Estimated by a model fitted to DFT

3C-SiC, diffusion of C-site Re via C vacancies, charge state -2 by estimated r2SCAN → migration barrier 4.13 eV
InGaZnO4 (space group P2/m), Ti migration by the interstitial mechanism, ordered crystalline, charge +2 by ML-r2SCAN → migration barrier 1.11 eV
HfO2 (space group P21/c), Br migration by the vacancy mechanism, monoclinic, on O's site, paired with a vacancy of O, charge +3 by ML-r2SCAN → migration barrier 2.3 eV
monoclinic ZrO$_2$, diffusion of interstitial Ta, charge state +3 by ML-estimated r2SCAN → migration barrier 2.37 eV